{"formula": "Al1 Ca1 Ce1 Ge1 O6", "sg": "R3", "xc": "ML-r²SCAN+U and HSE06", "largest shear component of the piezoelectric strain tensor [pC/N]": 6.9}
{"formula": "Al2 Ba1 H6 Si1", "sg": "P3m1", "xc": "ML-r2SCAN meta-GGA", "largest shear component of the piezoelectric strain tensor [pC/N]": 11.7}